Estimates, from a fitted model

# ML-estimated heat of formation [eV/atom]; ML-estimated volume per atom [Å³]
Mn<sub>3</sub>N<sub>1.8</sub>Li<sub>0.15</sub> | -0.43, 10.52
Pd3Ni | -0.04, 13.90
TiH1.4F0.1 | -0.60, 8.68
Ag<sub>6</sub>As<sub>4</sub>S<sub>9</sub> | -0.16, 21.0
CrCdSiO<sub>4</sub>F | -2.6, 11.35
caesium tungstate | -2.4, 23.1
CeZr<sub>2</sub>O<sub>6</sub> | -3.7, 12.50
Ge<sub>0.89</sub>Sb<sub>0.11</sub> | 0.04, 23.0
GdO3Yb | -3.8, 13.88
La2Sn4O7 | -2.4, 17.97
Cs<sub>8</sub>Ga<sub>44</sub> | -0.17, 24.1
Rb<sub>3</sub>Eu<sub>3</sub>PtF<sub>16</sub> | -3.3, 16.09
Co<sub>4</sub>Ga<sub>2</sub>O<sub>9</sub> | -1.7, 9.56
SW3 (Pm-3n) | -0.06, 15.06
PdSe<sub>5</sub>Cl<sub>18</sub> | -0.48, 27.4
KMgO2 | -2.1, 14.16